Nb2InTlO8 in P-3m1 by ML-r²SCAN → mean electron mass 1.25 electron masses
UBa2CsO5 in Immm by ML-r²SCAN → mean electron mass 1.58 electron masses
Cs5N2I4 in P2/m by ML-r²SCAN+rVV10 → mean electron mass 3.7 electron masses
TiCa2O4 in Imma by ML-r²SCAN → mean electron mass 1.81 electron masses
H4C7SOF7 in P21/m by ML-r²SCAN+rVV10 → mean electron mass 4.5 electron masses
Hg15Rb3Ge2Br37 in C2/m by ML-r²SCAN+rVV10 → mean electron mass 0.55 electron masses
neptunyl(VI) fluoride in R-3m by ML-r²SCAN+rVV10 → mean electron mass 13.5 electron masses
magnesium hydroxide chloride in P-3m1 by ML-r²SCAN+rVV10, without spin-orbit coupling, over all directions → mean electron mass 0.42 electron masses
Ba2V4IrRuO16 in P-1 by ML-r²SCAN → mean electron mass 13.7 electron masses
caesium metaphosphate in P21/c by ML-r²SCAN → mean electron mass 0.48 electron masses
C3H8ON2 in P21212 by ML-r²SCAN+rVV10 → mean electron mass 1.76 electron masses
LiMgVCuS4 in I-42m by ML-r²SCAN → mean electron mass 2.62 electron masses
RuZn2S4 in Imma by ML-r²SCAN → mean electron mass 1.08 electron masses
Ge8BC8P in P3m1 by ML-r²SCAN+rVV10, without spin-orbit coupling, over all directions → mean electron mass 0.34 electron masses
Cs8Sb2O in Immm by ML-r²SCAN+rVV10 → mean electron mass 0.31 electron masses
MgNiF4 in Pnc2 by ML-r²SCAN → mean electron mass 19.4 electron masses